Surrogate-model predictions

- Pm-3m ThRh3(110) on Pnma Cr3C2(101): surrogate r2SCAN+rVV10 work of separation 4.63 J/m²
- cubic TbMg(111) with a hexagonal Ta5N6(0001) overlayer: surrogate r2SCAN+rVV10 work of separation 3.52 J/m²